Estimated by a model fitted to DFT

bixbyite Sc2O3, Cl occupying one O site next to the As-on-O substitution
functional: ML-HSE06
remark: shallow levels aren't counted
+6/+4 level, VBM-referenced: 1.16 eV

diamond cubic Si (Fd-3m), nearest-neighbour configuration of Nb on the Si sublattice and the Fe_i defect
functional: ML-estimated HSE06
binding energy associated with Nb_Si(+1) + Fe_i(+1) → Nb_Si–Fe_i(+2): -0.09 eV

zinc-blende ZnTe, Na_Zn-Na_i complex
functional: estimated HSE06
binding energy associated with Na_Zn(-1) + Na_i(+1) → Na_Zn–Na_i(0): 0.55 eV

Ni, Na_Ni–V_Ni pair, fcc
functional: ML-r2SCAN
energy barrier for diffusion (excluding formation): 1.51 eV

m-ZrO2, complex of Mg on the Zr sublattice and one P atom in place of a host O atom at nearest-neighbour separation
functional: ML-HSE06
binding energy of the complex formed via Mg_Zr(0) + P_O(+7) → Mg_Zr–P_O(+7): 2.51 eV

HfZrO4 (Pc), interstitial H adjacent to Hf at an interstitial site, an ordered alloy
functional: ML-estimated HSE06
binding energy when E_F lies at the conduction band's bottom: 0.52 eV

LiTaO3, interstitially diffusing Sr in the +2 charge state, rhombohedral
functional: ML-predicted HSE06
rate-limiting migration barrier: 1.96 eV

CaF2 (Fm-3m), vacancy-assisted Ge on Ca sites (with V_Ca), q = 0, fluorite-type
functional: ML-predicted r2SCAN
diffusion barrier: 2.1 eV

θ-Al2O3, potassium dopant on an aluminum site paired with an interstitial vanadium atom
functional: ML-HSE06
association energy (K_Al[0] + vanadium_i[2+] → (K_Al-vanadium_i)[2+], energy cost of separating the pair): 0.82 eV

HfSiO4 (I41/amd), As on Si's site next to P on Si's site
functional: ML-predicted HSE06
remark: shallow levels aren't counted
0/-2 thermodynamic level below the CBM: 1.45 eV

ceria (CeO2) (Fm-3m), complex of nitrogen substituting for oxygen and tin substituting for cerium
functional: ML-HSE06
binding energy for N_O(+2) + Sn_Ce(0) → N_O–Sn_Ce(+2): 0.89 eV

InP, interstitial He atom in the 0 charge state, zinc-blende
functional: estimated HSE06
rate-limiting migration barrier: 0.78 eV